Learned estimates of DFT results for known or invented materials.

Calculations on F_O in Ga4O8Ti (C2/m) (optimal growth conditions for forming the defect) with ML-r²SCAN with HSE06 band edges (remark: further charges may be stable) yield a formation energy with Fermi level in mid gap of -1.15 eV. Calculations on the Mg(0001)/1L-α-In2Se3 (tetrahedral In down) junction with ML-r²SCAN+rVV10 with HSE06 band edges (remark: this method failed a lab check) yield an electron barrier of 0.07 eV. With ML-r²SCAN, we obtain for N4NaSi6 (Cc) an electronic permittivity by r2SCAN of 6.63. Calculations on the (12-32) surface of C6Ta7 (R-3) with ML-r²SCAN yield a work function of 3.59 eV.